To the reader: each result here is what a machine-learned model estimates the named functional would give, not a calculation or measurement. Some random noise has been added.

Property: segregation energy per dopant atom; system: aluminum occupying one Si site placed at the Pt$_{3}$Sn-on-Si (100) interface (remark: an idealized interface); ML-r²SCAN value: -1.9 eV.
Checked the ML-r2SCAN+rVV10 relaxed adhesion energy (work per area to split the interface, minimized over which surface keeps the impurity) for the interface between AgMg (110) and wurtzite-structured GaN (10$\bar{1}$0) containing boron at an areal density of 14.2 nm^-2 (remark: this method failed its lab check) and got 1.6 J/m^2.
Result for the scandium interstitial at the plane of contact between Zr (hcp) and Ge (100) (remark: an idealized interface), ML-r²SCAN level, bulk-to-interface transfer energy (dopant energy at the best interface site minus that in the semiconductor): -3.5 eV.
When the a-Zn$_{0.7}$Zr$_{0.3}$O$_{1.3}$/Si (100) interface with arsenic substituting for Si (remark: an idealized interface; a learned potential made the glass) is treated with ML-r²SCAN, the interfacial segregation energy (energy at the preferred interface site, taking the semiconductor interior as zero) is about -0.7 eV.
With exchange and correlation described by ML-HSE, the association energy (energy released on pairing) for neutral pair from neutral constituents for the Ti_Sn-B_i associate in α-tin monoxide is about 0.3 eV.
[ML-r2SCAN+rVV10] The work of separation (relaxed separated slabs minus the joined interface, per unit area, with the impurity on its preferred side) for Ir (111) on ruthenium diboride-structured OsB$_{2}$ (210) with carbon at an areal density of 6.3 nm^-2 between them (remark: this method has passed no lab check, and failed one on pairs that react) is 3.07 J/m^2.
Density functional theory with ML-r²SCAN puts the work of separation (relaxed separated slabs minus the joined interface, per unit area, with the impurity on its preferred side) for the Ag (111)/rutile-structured OsO$_{2}$ (101) interface after the addition of 12.3 hydrogen atoms per square nanometre (remark: not checked against measurements) at 0.3 J/m^2.
